Machine-learning estimates, not calculations

| Formula | Space group | Case | Functional | Result |
|---|---|---|---|---|
| ZnTe | F-43m | Mg atom at an interstitial site with charge 0, zinc-blende | estimated r2SCAN | migration barrier 0.97 eV |
| Ga2O3 | C2/m | diffusing Fe interstitials with charge 0, β-phase | estimated HSE06 | hopping barrier for long-range diffusion 0.18 eV |